According to ML-DFT-HSE06, CsNa3Ag2As2 [#6] has a predicted E_g^dir of 1.21 eV.

According to ML-r2SCAN+rVV10, P28H24N8O10Zn [#2] has a predicted E_g^dir of 2.50 eV.

At the ML-DFT-r2SCAN level, Li2TiGa3S7O3 [#12] shows a predicted E_g^dir of 1.02 eV.

According to ML-DFT-HSE06, In3S4Br [#33] has a predicted E_g^dir of 2.44 eV.

According to ML-r2SCAN+rVV10, CsKSr4Ac2S8 [#59] has a predicted E_g^dir of 2.62 eV.

According to ML-DFT-r2SCAN, CaSiPdSeO8 [#14] has a predicted E_g^dir of 1.92 eV.

According to ML-DFT-HSE06, Mo3Po11 [P21/m] has a predicted E_g^dir of 0.66 eV.

According to ML-DFT-r2SCAN, Rb3K(CO3)2 [#164] has a predicted E_g^dir of 3.82 eV.

According to ML-DFT-HSE06, Ca6Ge2NF [Fm-3m] has a predicted E_g^dir of 0.61 eV.

At the ML-DFT-HSE06 level, SrIn2As2 [P63/mmc] shows a predicted E_g^dir of 0.42 eV.

According to ML-DFT-HSE06, mercuric chloride (HgCl2) [#1] has a predicted E_g^dir of 3.86 eV.

At the ML-DFT-HSE06 level, bismuth oxyfluoride (BiOF) [#129] shows a predicted E_g^dir of 4.70 eV.